| Formula | Theory | Remark | ΔE<sub>f</sub> [eV per atom] |
|---|---|---|---|
| amorphous Fe52B48 oxynitride with 24% N | ML-r2SCAN+rVV10 | a learned potential made the glass | -1.83 |
| melt-quenched amorphous Zn<sub>0.46</sub>In<sub>0.22</sub>Ga<sub>0.2</sub>Ge<sub>0.12</sub>O<sub>1.33</sub> | ML-r2SCAN+rVV10 | a learned potential made the glass | -1.74 |
| melt-quenched amorphous PCaBO<sub>x</sub>N<sub>y</sub> (P:Ca:B = 69:20:11, O:N = 93:7) | ML-r2SCAN+rVV10 | a learned potential made the glass | -2.51 |
| melt-quenched amorphous Nb<sub>0.19</sub>Sb<sub>0.39</sub>S<sub>0.42</sub> | ML-r2SCAN+rVV10 | a learned potential made the glass | -0.39 |
| melt-quenched amorphous MgBO<sub>x</sub>N<sub>y</sub> (Mg:B = 75:25, O:N = 77:23) | ML-r2SCAN+rVV10 | a learned potential made the glass | -2.37 |
| melt-quenched amorphous Hf<sub>0.57</sub>W<sub>0.32</sub>Mg<sub>0.07</sub>Al<sub>0.04</sub>O<sub>2.23</sub> | ML-r2SCAN+rVV10 | a learned potential made the glass | -3.08 |
| melt-quenched amorphous Ge<sub>0.17</sub>As<sub>0.49</sub>P<sub>0.04</sub>Se<sub>0.3</sub> | ML-r2SCAN+rVV10 | a learned potential made the glass | 0.01 |
| melt-quenched amorphous Bi<sub>0.53</sub>Pb<sub>0.31</sub>Ba<sub>0.16</sub>O<sub>1.265</sub> | ML-r2SCAN+rVV10 | a learned potential made the glass | -1.48 |
| melt-quenched amorphous Lu<sub>0.67</sub>N<sub>0.08</sub>H<sub>0.25</sub> (ρ = 2.247 g/cm³) | ML-r2SCAN+rVV10 | a learned potential made the glass | -0.57 |
| melt-quenched amorphous Si<sub>0.81</sub>Hf<sub>0.19</sub>O<sub>2</sub> | ML-r2SCAN+rVV10 | a learned potential made the glass | -3.08 |
| melt-quenched amorphous Ba<sub>0.47</sub>N<sub>0.06</sub>H<sub>0.47</sub> (ρ = 2.162 g/cm³) | ML-r2SCAN+rVV10 | a learned potential made the glass | -0.73 |
| a-Y<sub>0.66</sub>Nb<sub>0.08</sub>W<sub>0.07</sub>B<sub>0.19</sub> | ML-r²SCAN | a learned potential made the glass | 0.10 |
| melt-quenched amorphous Ge<sub>0.24</sub>Si<sub>0.37</sub>Se<sub>0.39</sub> | ML-r2SCAN+rVV10 | a learned potential made the glass | -0.10 |
| melt-quenched amorphous La<sub>0.78</sub>Al<sub>0.13</sub>Si<sub>0.09</sub>O<sub>1.545</sub> | ML-r2SCAN+rVV10 | a learned potential made the glass | -3.60 |
| amorphous Ti54Mo46 oxynitride with 29% N | ML-r2SCAN+rVV10 | a learned potential made the glass | -2.32 |
| amorphous Hf58Nb32Al10 oxide | ML-r2SCAN+rVV10 | a learned potential made the glass | -3.39 |
| melt-quenched amorphous Ti<sub>0.83</sub>N<sub>0.11</sub>H<sub>0.06</sub> (ρ = 2.501 g/cm³) | ML-r2SCAN+rVV10 | a learned potential made the glass | -0.26 |
| amorphous Zr70Fe18B12 | ML-r²SCAN | a learned potential made the glass | -0.01 |
| melt-quenched amorphous Al<sub>0.69</sub>Zr<sub>0.25</sub>Hf<sub>0.06</sub>O<sub>1.655</sub> | ML-r2SCAN+rVV10 | a learned potential made the glass | -3.38 |
| amorphous Sb27As17Ge10Se46 | ML-r2SCAN+rVV10 | a learned potential made the glass | -0.10 |
| melt-quenched amorphous Ti<sub>0.38</sub>Si<sub>0.62</sub> (ρ = 1.981 g/cm³) | ML-r2SCAN+rVV10 | a learned potential made the glass | -0.18 |
| amorphous P39Sb31Ga25In5 oxide | ML-r2SCAN+rVV10 | a learned potential made the glass | -1.98 |
| melt-quenched amorphous Ti<sub>0.56</sub>Nb<sub>0.24</sub>Ge<sub>0.2</sub>O<sub>2.12</sub> | ML-r2SCAN+rVV10 | a learned potential made the glass | -2.86 |
| melt-quenched amorphous Si<sub>0.55</sub>Al<sub>0.33</sub>Y<sub>0.12</sub>O<sub>1.775</sub> | ML-r2SCAN+rVV10 | a learned potential made the glass | -3.14 |
| amorphous boron zirconium oxynitride (B$_{0.78}$Zr$_{0.22}$O$_{0.267}$N$_{0.895}$) | ML-r2SCAN+rVV10 | a learned potential made the glass | -1.48 |
| melt-quenched amorphous Si<sub>0.82</sub>B<sub>0.14</sub>P<sub>0.04</sub>O<sub>1.95</sub> | ML-r2SCAN+rVV10 | a learned potential made the glass | -2.89 |
| melt-quenched amorphous Sn<sub>0.64</sub>Si<sub>0.26</sub>Zn<sub>0.1</sub>O<sub>1.9</sub> | ML-r2SCAN+rVV10 | a learned potential made the glass | -2.01 |
| melt-quenched amorphous Ge<sub>0.16</sub>Sb<sub>0.25</sub>Te<sub>0.46</sub>Se<sub>0.13</sub> | ML-r2SCAN+rVV10 | a learned potential made the glass | -0.01 |
| melt-quenched amorphous Al<sub>0.69</sub>Hf<sub>0.31</sub>O<sub>1.655</sub> | ML-r2SCAN+rVV10 | a learned potential made the glass | -3.40 |
| amorphous Si57Al24B19 oxynitride with 39% N | ML-r2SCAN+rVV10 | a learned potential made the glass | -2.13 |
| amorphous In11As12Sb77 | ML-r2SCAN+rVV10 | a learned potential made the glass | 0.06 |
| melt-quenched amorphous BHfAlO<sub>x</sub>N<sub>y</sub> (B:Hf:Al = 47:32:21, O:N = 84:16) | ML-r2SCAN+rVV10 | a learned potential made the glass | -2.76 |